Machine-learning estimates, not calculations

crystal & method & remark & work of separation (WoS) [J m⁻²] \\
\hline
CrB4 (101)/Al (110) & ML-predicted r2SCAN+rVV10 & - & 2.4 \\
SeO2 (100)/TeO3 (0001) & ML-predicted r2SCAN+rVV10 & - & 0.8 \\
P4/mmm Sr2Nb5O9(001) on Ima2 Ba2In2O5(100) & ML-predicted r2SCAN+rVV10 & this method failed a lab check: work of separation & 2 \\
Im-3m Li(100) on Cmc21 BaZnF4(010) & ML-predicted r2SCAN+rVV10 & this method failed a lab check: work of separation & 0.7 \\